# Approximate values from a learned model for possibly hypothetical materials (not calculations)

Q: What does ML-DFT-r2SCAN give for BaGe12In3 in P4/mmm, tetragonal?
A: The modulus of elasticity in shear is 26.5 GPa.

Task: estimate the ML-r2SCAN, quasi-harmonic to first order result for ScAsO4 in P2/c, monoclinic.
Answer: αV/3 at room temperature (r2SCAN) 6.3 10⁻⁶/K